Machine-learning estimates, not calculations

## Pnma Pt3Ge2(101) deposited on P63/mmc Ti(0001)
ML-predicted r²SCAN+rVV10 results
ideal work of separation: 4.35 J/m2

## P4/mmm FePt(001) deposited on Pnma NiGe(011)
ML-predicted r²SCAN+rVV10 results
ideal work of separation: 3.06 J/m2

## Fm-3m Li2S(111) on R-3m CuInO2(01-12)
ML-predicted r²SCAN+rVV10 results
ideal work of separation: 0.9 J/m2

## Fm-3m CrN(100) deposited on I4/mmm Ba3In2O6(001)
ML-predicted r²SCAN+rVV10 results
ideal work of separation: 1.39 J/m2